These calculated values have been blurred a little, so none is exact

crystal & symmetry & system & theory & remark & result \\
\hline
monoclinic ZrO2 & - & substitutional Ga on the Zr sublattice paired with a missing O atom & approximate HSE06 & the host may rearrange around Ga_Zr(+2) & binding energy (positive if they attract) (Fermi level at the host's own trapped hole's level) 0.52 eV \\
bixbyite In2O3 & Ia-3 & Al at a site normally held by In and one N atom in place of a host O atom on neighbouring sites & approximate HSE06 & - & charge transition level (0/-1) below the conduction band minimum 0.67 eV \\
monoclinic HfO2 & - & nearest-neighbor pair of an extra, interstitial H atom and a F_i interstitial & approximate HSE06 & F_i–H_i can rearrange into a lower defect; the host may rearrange around F_i(0); F_i can rearrange into a lower defect & energy gain upon F_i(0) + H_i(+1) → F_i–H_i(+1) 0.01 eV \\
β-Ga2O3 & - & In replacing a Ga atom paired with N at an O site & approximate HSE06 & - & defect-pair binding energy for In_Ga(0) + N_O(0) → In_Ga–N_O(0) -0.28 eV \\